Machine-learning estimates, not calculations

Compound & Case & Theory & Remark & Result \\
\hline
wurtzite ZnO & nearest-neighbour pair of Be substituting for Zn and Li occupying one Zn site & estimated HSE06 & shallow levels aren't counted & transition level above valence band (0/-1) 0.62 eV \\
orthorhombic Si2N2O & complex of substitutional gallium on the oxygen sublattice and a fluorine interstitial & ML-predicted HSE06 & shallow levels aren't counted & ε(-3/-4) above the valence band maximum 6.1 eV \\